About these data: all values are estimated by a machine-learned model of the named method and are neither calculated nor measured. Some random noise has been added.

Estimated interstitial detachment energy (cost of moving the added interstitial far from the cluster, all species neutral) for interstitial Al added to a complex of one vacancy and three Sn on adjoining lattice sites in Si (ML-predicted HSE06): 3.4 eV.
In the ML-predicted HSE06 description of germanium with interstitial Pt sitting right next to an interstitial Ni atom (remark: all defects neutral), the binding energy is about 1.0 eV.
For a system consisting of the La-on-Ge substitution and Hf at an interstitial site side by side in germanium, the ML-predicted HSE06 pair binding energy (neutral charge states, negative if unbound) is about 2.0 eV.
With ML-predicted HSE06, the trapping energy (energy released when the neutral cluster binds one more neutral interstitial) for an extra Zr atom between lattice sites attached to a cluster of one Bi substituted next to a vacancy in germanium is 2.5 eV.
For a vacant site bordered by one Ga and two Zn in substitutional positions in Si, the ML-predicted HSE06 total association energy (energy released when the vacancy and all dopants come together, all species neutral) is 4.87 eV.
This section concerns Ge (Fd-3m) with substitutional W sitting right next to Ti at an interstitial site, whose pair binding energy (energy of the isolated neutral defects minus that of the neutral pair) in ML-predicted HSE06 is about 2.1 eV.
Method: ML-predicted HSE06; property: defect-pair binding energy (all species neutral, positive for attraction); structure: an extra Ti atom between lattice sites and vanadium at a site normally held by Si side by side in silicon; value: 1.8 eV.
Within ML-predicted HSE06, the pairing energy (isolated neutral defects minus neutral pair, positive if bound) for substitutional Na on the Si site immediately neighbouring interstitial Ru in silicon comes to 2.51 eV.
